Estimates for ideal, clean interfaces

surrogate r2SCAN+rVV10 gives Be(0001) on SiC(110) (zinc blende structure) (remark: this method failed its lab check) a work of separation of 2.7 J/m². surrogate r2SCAN+rVV10 gives Ga(001) on top of Y4C5(110) a work of separation of 1.82 J/m². surrogate r2SCAN+rVV10 gives Ru5Si3(110) on top of Si3Ge(112) [diamond structure (110)] (remark: this method failed a lab check: work of separation) a work of separation of 3.8 J/m². surrogate r2SCAN+rVV10 gives Pt3Sn(111) on TaN(11−20) (ε-TaN structure) (remark: this method has passed no lab check, and failed one on pairs that react) a work of separation of 1.46 J/m². surrogate r2SCAN+rVV10 predicts that CaMg2Sb2(0001) on top of TlErS2(0001) has a work of separation of 0.29 J/m². surrogate r2SCAN+rVV10 gives MnIr(110) on top of Nd2O3(01-11) (remark: this method failed a lab check: work of separation) a work of separation of 1.84 J/m². surrogate r2SCAN+rVV10 gives CoGa(111) on top of Ta3AlC2(0001) a work of separation of 5.02 J/m². surrogate r2SCAN+rVV10 predicts that MnPd(101) on top of BAs(110) (remark: this method failed a lab check: work of separation) has a work of separation of 2.11 J/m². surrogate r2SCAN+rVV10 gives Pnnm PtGe2(010) on Pm-3m Pd3Sn(111) a work of separation of 2.25 J/m². surrogate r2SCAN+rVV10 gives FePt(101) on top of Sr3P2O8(0001) (remark: this method failed a lab check: work of separation) a work of separation of 0.53 J/m². surrogate r2SCAN+rVV10 gives HfB2(10-11) on top of AlSb(111)B (remark: this method failed a lab check: work of separation) a work of separation of 1.66 J/m². surrogate r2SCAN+rVV10 gives Co2B(110) on top of CoPt(101) a work of separation of 3.83 J/m². surrogate r2SCAN+rVV10 predicts that PdAs2(100) on top of Ag(100) has a work of separation of 1.72 J/m². surrogate r2SCAN+rVV10 gives I41md NbP(001) on F-43m SiC(100) (remark: this method failed a lab check: work of separation) a work of separation of 5.33 J/m². surrogate r2SCAN+rVV10 predicts that Cs2GeF6(111) on top of Cu3AsS4(010) has a work of separation of 0.17 J/m². surrogate r2SCAN+rVV10 predicts that AlB2(0001) on top of Au(100) has a work of separation of 3.15 J/m². surrogate r2SCAN+rVV10 gives ScGe(010) on top of Bi2Al4O9(010) (remark: this method failed a lab check: work of separation) a work of separation of 1.65 J/m². surrogate r2SCAN+rVV10 gives NbPd3(112) on top of RbNdS2(10-14) (remark: this method failed a lab check: work of separation) a work of separation of 1.16 J/m². surrogate r2SCAN+rVV10 predicts that CoPt(001) on top of TiO2(112) [I4_1/amd] (remark: this method failed a lab check: work of separation) has a work of separation of 1.8 J/m². surrogate r2SCAN+rVV10 gives Ag(110) on top of ZrGeTe4(010) (remark: this method failed a lab check: work of separation) a work of separation of 0.76 J/m². surrogate r2SCAN+rVV10 predicts that Mg(10-10) on top of HfSe3(001) (remark: this method failed a lab check: work of separation) has a work of separation of 0.99 J/m². surrogate r2SCAN+rVV10 predicts that R-3m SrSn2As2(0001) on Fm-3m Ir(100) has a work of separation of 2.46 J/m². surrogate r2SCAN+rVV10 predicts that Zn(0001) on top of Ni2B(112) (remark: this method has passed no lab check, and failed one on pairs that react) has a work of separation of 3.11 J/m². surrogate r2SCAN+rVV10 gives Fm-3m Pd(100) on Pm-3m TbMg(111) a work of separation of 4.1 J/m². surrogate r2SCAN+rVV10 gives NbB(111) on top of Dy(10-10) a work of separation of 3.36 J/m². surrogate r2SCAN+rVV10 predicts that Ac(111) on top of CoGe(110) has a work of separation of 2.81 J/m². surrogate r2SCAN+rVV10 gives W5Si3(100) on top of YZn(100) a work of separation of 3.13 J/m². surrogate r2SCAN+rVV10 gives Ni3Si(111) on top of YSi(010) a work of separation of 2.77 J/m². surrogate r2SCAN+rVV10 predicts that Pt(100) on top of CaGa2As2(10-14) (remark: this method failed a lab check: work of separation) has a work of separation of 2.57 J/m². surrogate r2SCAN+rVV10 predicts that Pmn21 TaIrTe4(001) on Fm-3m ThN(100) has a work of separation of 1.2 J/m². surrogate r2SCAN+rVV10 predicts that Cu2SnTe3(101) on top of MnPt(110) has a work of separation of 1.83 J/m². surrogate r2SCAN+rVV10 predicts that MgAu(110) on top of TaB2(10-12) has a work of separation of 2.44 J/m².